Estimated by a model fitted to DFT

Q: What does ML-HSE06 give for the first-neighbour pair formed by interstitial Na and substitutional Zn on the Ga site in β-Ga2O3?
A: The stabilization energy of the pair in Zn_Ga(-1) + Na_i(+1) → Zn_Ga–Na_i(0) is 0.72 eV.

Task: estimate the ML-predicted HSE06 result for C on O's site next to interstitial C in wurtzite BeO.
Answer: binding energy at E_F = the conduction band's bottom -1 eV

Q: What does ML-predicted HSE06 give for a complex of substitutional Pd on the Si sublattice and a Cu atom at an interstitial site in diamond cubic Si?
A: The binding energy, neutral complex from neutral partners is 1.05 eV.

Task: estimate the estimated HSE06 result for a complex of interstitial Li and Ga occupying one Al site at nearest-neighbour separation in wurtzite AlN (P63mc).
Answer: binding energy in the neutral charge state 0.1 eV

Task: estimate the ML-predicted HSE06 result for a complex of Cu occupying one Si site and a single Al atom replacing Si at nearest-neighbour separation in Si2N2O (Cmc21).
Answer: pair binding energy (Al_Si(-1) + Cu_Si(-3) → Al_Si–Cu_Si(-4)) -1.82 eV

Q: What does ML-predicted HSE06 give for the nearest-neighbour pair of the F_i defect and the K interstitial in monoclinic ZrO2?
A: The complex binding energy for total charge +1 is 0.43 eV.

Q: What does ML-predicted HSE06 give for B substituting for Sn paired with F in place of one O atom in rutile SnO2 (P42/mnm)?
A: The neutral-state association energy is 3.1 eV.

Q: What does surrogate HSE06 give for interstitial N beside interstitial Cu in m-HfO2?
A: The binding energy for Cu_i(+2) + N_i(+1) → Cu_i–N_i(+3) is -0.03 eV.

Task: estimate the ML-predicted HSE06 result for Be substituting for B next to interstitial Cu in cubic BN.
Answer: binding energy (Fermi level at mid-gap) 1.37 eV

Q: What does estimated HSE06 give for Be on Zn's site next to Nb on Zn's site in wurtzite ZnO (P63mc)?
A: The binding energy (positive if they attract) (Be_Zn(0) + Nb_Zn(+3) → Be_Zn–Nb_Zn(+3)) is 0.2 eV.

Task: estimate the ML-HSE06 result for a nearest-neighbor pair of germanium in place of one zirconium atom and substitutional chlorine on the oxygen sublattice in ZrSiO4 (I41/amd).
Answer: binding energy (positive if they attract) (between neutral defects) 2.17 eV

Q: What does ML-predicted HSE06 give for the Lu_Hf-Nb_Si pair in hafnon, HfSiO4?
A: The binding energy of the complex formed via Lu_Hf(0) + Nb_Si(+1) → Lu_Hf–Nb_Si(+1) is 0.19 eV.

Task: estimate the ML-predicted HSE06 result for a vacancy left by a missing Hf atom paired with B on the Hf sublattice at nearest-neighbour distance in HfZrO4 (Pc) (an ordered alloy).
Answer: pair binding energy at total charge 0 1.22 eV

Q: What does ML-estimated HSE06 give for the Ba_In-Co_i complex in cubic InP (F-43m)?
A: The binding energy at E_F = the conduction band's bottom is 0.53 eV.

Task: estimate the ML-HSE06 result for a complex of a vacancy left by a missing In atom and one Be atom in place of a host Ga atom at nearest-neighbour separation in crystalline InGaZnO4, with Ga and Zn ordered in rows.
Answer: binding energy (positive if they attract) (Be_Ga(0) + v_In(0) → Be_Ga–v_In(0)) 0.7 eV

Task: estimate the surrogate HSE06 result for Mg at a Mo site next to a F_i interstitial in bulk 2H-MoS2.
Answer: fixed-charge binding energy for Mg_Mo(0) + F_i(-1) → Mg_Mo–F_i(-1) 0.93 eV